# ML estimates for materials that may not exist

When KSrBiBr6 (space group P-31c) is calculated with ML-r²SCAN shifted to the HSE06 gap + SOC, the refractive-index anisotropy at 589 nm is 0.026.
We ran ML-DFT (r2SCAN) on the (10-11) surface of Sr2H3Cl (space group P-3m1) and found that its mean tensile surface stress (τ_11 + τ_22)/2 is 0.19 N/m.